Approximate values from a learned model for materials that may not exist (not simulated directly).

ML-r2SCAN with HSE06 band edges run on monoclinic Al2 Cu2 S3 Te1 (space group C2), vanadium atom occupying a Cu lattice site, under the most favorable growth conditions for the defect (remark: further charges may be stable) finished: ΔEf(q = -1) with the Fermi energy at the VBM = 4.12 eV
ML-r2SCAN with HSE06 band edges run on Tm2Ti2O7 (space group Fd-3m), Mg on Tm's site, in the growth that favours it most (remark: further charges may be stable) finished: ΔEf(q = -1) with the Fermi energy at the VBM = 2.52 eV
ML-r2SCAN with HSE06 band edges run on tetragonal Al1 In1 Mn2 S4 (space group I-4), S vacancy, under the most favorable growth conditions for the defect (remark: further charges may be stable) finished: ΔEf(q = -1) with the Fermi energy at the VBM = 3.99 eV
ML-r2SCAN with HSE06 band edges run on triclinic Al3 Ga1 O6 (space group P-1), N atom occupying an O lattice site, under the most favorable growth conditions for the defect (remark: further charges may be stable) finished: ΔEf(q = -1) with the Fermi energy at the VBM = 5.71 eV
ML-r2SCAN with HSE06 band edges run on orthorhombic Ga2 Ge1 O5 (space group Cmcm), H at an interstitial site, under the most favorable growth conditions for the defect (remark: further charges may be stable) finished: ΔEf(q = -1) with the Fermi energy at the VBM = 6.44 eV
ML-r2SCAN+rVV10 with HSE06 band edges run on monoclinic Al1 Be1 Cu1 Te3 (space group Cm), Al-on-Cu antisite, under the most favorable growth conditions for the defect (remark: further charges may be stable) finished: ΔEf(q = -1) with the Fermi energy at the VBM = 4.36 eV
ML-r2SCAN with HSE06 band edges run on magnesium metasilicate orthopyroxene, H at an interstitial site, under the most favorable growth conditions for the defect (remark: further charges may be stable) finished: ΔEf(q = -1) with the Fermi energy at the VBM = 7.30 eV
ML-r2SCAN with HSE06 band edges run on orthorhombic yttrium fluoride (YF3) (space group Cmcm), Zr atom occupying an Y lattice site, under the most favorable growth conditions for the defect (remark: further charges may be stable) finished: ΔEf(q = -1) with the Fermi energy at the VBM = 9.82 eV
ML-r2SCAN with HSE06 band edges run on monoclinic As1 Be2 P3 Si2 (space group C2), H at an interstitial site, under the most favorable growth conditions for the defect (remark: further charges may be stable) finished: ΔEf(q = -1) with the Fermi energy at the VBM = 3.43 eV
ML-r2SCAN with HSE06 band edges run on orthorhombic Ba1 Na1 O9 P3 (space group P2_12_12_1), H at an interstitial site, under the most favorable growth conditions for the defect (remark: further charges may be stable) finished: ΔEf(q = -1) with the Fermi energy at the VBM = 6.36 eV
ML-r2SCAN with HSE06 band edges run on monoclinic F1 Te1 Y1 (space group P2_1/m), Te-on-F antisite, under the most favorable growth conditions for the defect (remark: further charges may be stable) finished: ΔEf(q = -1) with the Fermi energy at the VBM = 3.22 eV
ML-r2SCAN with HSE06 band edges run on orthorhombic barium bismuth niobate (BaBi2Nb2O9) (space group Cmc2_1), Bi-on-Nb antisite, under the most favorable growth conditions for the defect (remark: further charges may be stable) finished: ΔEf(q = -1) with the Fermi energy at the VBM = 3.11 eV
ML-r2SCAN with HSE06 band edges run on tetragonal germanium disulfide (GeS2) (space group I-42d), Li atom occupying a Ge lattice site, under the most favorable growth conditions for the defect (remark: further charges may be stable) finished: ΔEf(q = -1) with the Fermi energy at the VBM = 3.66 eV
ML-r2SCAN with HSE06 band edges run on monoclinic As1 Ge1 Zn1 (space group C2), Te atom occupying an As lattice site, under the most favorable growth conditions for the defect (remark: further charges may be stable) finished: ΔEf(q = -1) with the Fermi energy at the VBM = 2.05 eV
ML-r2SCAN with HSE06 band edges run on Bi12TiO20 (space group I23), Cl on O's site, in the growth that favours it most (remark: further charges may be stable) finished: ΔEf(q = -1) with the Fermi energy at the VBM = 5.56 eV
ML-r2SCAN+rVV10 with HSE06 band edges run on monoclinic silicon diselenide (SiSe2) (space group P2_1/c), P atom occupying a Si lattice site, under the most favorable growth conditions for the defect (remark: further charges may be stable) finished: ΔEf(q = -1) with the Fermi energy at the VBM = 2.77 eV